{"formula": "SrZnGa2S5", "sg": "R-3c", "xc": "ML-r2SCAN", "high-frequency relative permittivity": 5.05}
{"formula": "YCd2AsSe2", "sg": "Pc", "xc": "ML-r2SCAN", "electronic dielectric permittivity ε_el (r2SCAN meta-GGA)": 7.88}
{"formula": "Ag2SnTe2S", "sg": "Cmc21", "xc": "ML-r2SCAN+rVV10", "remark": "without LO-TO splitting", "highest optical phonon frequency at Γ [cm-1]": 293}
{"formula": "MgGa2S4", "sg": "C2/c", "case": "neutral Ga vacancy, Ga-rich", "xc": "ML-r2SCAN", "E_f [eV]": 4.51}
{"formula": "(2 1 0) TaCoBi surface", "sg": "Pnma", "xc": "ML-r2SCAN", "surface energy [J/m²]": 0.49}
{"formula": "nitrogen in aluminum at 800 K", "xc": "ML-r2SCAN", "ΔG_seg at grain boundaries [eV]": -0.32}
{"formula": "amorphous Se50S35Ge15", "xc": "an ML model of a learned potential", "specific mass [g/cc]": 3.28}
{"formula": "HfRhZnGa", "sg": "P42/mmc", "xc": "ML-r2SCAN", "Drude plasma frequency [eV]": 4.23}
{"formula": "AgCd2GaSe4", "sg": "Pmn21", "xc": "ML-HSE06", "predicted bandgap energy [eV]": 1.56}
{"formula": "cubic ErNiSb (110) on top of cubic ErNiSb (100)", "xc": "ML-r2SCAN+rVV10 with HSE06 band edges", "remark": "4f levels left out", "valence band offset of the film with respect to the substrate [eV]": 0.02}
{"formula": "Mn2SnSiO6", "sg": "I41/acd", "case": "(100) surface, from the bulk band edges", "xc": "ML-r2SCAN+U", "E_vac − E_VBM [eV]": 6.02}
{"formula": "KTl4In5Se10", "sg": "I4/mcm", "xc": "ML-r2SCAN+rVV10", "electron effective mass m* [m₀]": 0.41}
{"formula": "Sc3Ni3Al", "sg": "Cmcm", "xc": "ML-r2SCAN", "Drude plasma frequency [eV]": 3.24}
{"formula": "KMg2Au3", "sg": "P312", "xc": "ML-r2SCAN", "Drude plasma frequency [eV]": 4.87}
{"formula": "Dy2HfO5", "sg": "P-1", "xc": "ML-r2SCAN, quasi-harmonic to first order", "average linear CTE at 300 K (r2SCAN) [ppm/K]": 6.7}
{"formula": "YOS", "sg": "Cmce", "case": "pair of O_S and S_O antisite defects, charge: 0", "xc": "ML-r2SCAN", "site-exchange energy for two neighboring atoms [eV]": 3.55}
{"formula": "Fe2GaGe", "sg": "Fm-3m", "case": "pair of Ga_Ge and Ge_Ga antisite defects, charge: 0", "xc": "ML-r2SCAN", "site-exchange energy for two neighboring atoms [eV]": -0.15}
{"formula": "F-43m GaSb(110) on I4/mmm SnF4(001)", "xc": "ML-r2SCAN+rVV10 with HSE06 band edges", "valence band offset of GaSb with respect to SnF4 [eV]": 5.45}
{"formula": "GeSi3O8", "sg": "P3221", "case": "Al on Ge's site", "xc": "ML-r2SCAN with HSE06 band edges", "remark": "further charges may be stable", "E(0/1-) - E_VBM [eV]": 2.36}
{"formula": "AlAs/Al0.1875Ga0.8125As0.125Sb0.875 on InAs(110)", "xc": "ML-HSE06 + SOC", "remark": "this method failed a lab check", "valence band offset of AlAs with respect to Al0.1875Ga0.8125As0.125Sb0.875 [eV]": -0.79}
{"formula": "SrHClF2", "sg": "P21/m", "xc": "ML-HSE06", "predicted bandgap energy [eV]": 7.14}
{"formula": "Ba3Ga4O9", "sg": "P-1", "xc": "ML-r2SCAN0", "high-frequency relative permittivity": 2.96}
{"formula": "Tc3Pt on top of amorphous Al2O3, interfacial oxygen 4.5 nm⁻²", "xc": "ML-r2SCAN", "remark": "a learned potential made the glass", "unrelaxed work of adhesion [J/m²]": 2.00}
{"formula": "La4CuC2Sb", "sg": "P-6m2", "xc": "ML-r2SCAN", "Drude plasma frequency [eV]": 2.18}
{"formula": "amorphous S40Se18Ge17Si14Sb11", "xc": "an ML model of a learned potential", "specific mass [g/cc]": 3.20}
{"formula": "ZnS (110)–Au3In interface", "xc": "ML-r2SCAN", "interfacial energy [J/m²]": 0.60}
{"formula": "AgCuInGaTe4", "sg": "I-4", "case": "Sn on In's site", "xc": "ML-HSE06", "remark": "further charges may be stable", "E(0/1-) - E_VBM [eV]": 1.02}
{"formula": "Si6AuIn", "sg": "Pm-3", "case": "(201) surface", "xc": "ML-PBEsol", "electron work function [eV]": 4.57}
{"formula": "(1 0 0) Tl2Cd7Te10 surface", "sg": "C2", "xc": "ML-r2SCAN+rVV10", "surface energy [J/m²]": 0.35}
{"formula": "Y6CuAg2", "sg": "P-62m", "xc": "ML-r2SCAN+rVV10", "B_0 [GPa]": 58}
{"formula": "AlV3O9", "sg": "P21/m", "xc": "ML-r2SCAN", "κ_L (avg., isotopically pure, 300 K, r2SCAN-BTE) [W/mK]": 4.4}
{"formula": "amorphous Co48B28Fe12Al12", "xc": "ML-r2SCAN", "remark": "a learned potential made the glass", "formation energy relative to the pure elements [eV atom⁻¹]": -0.09}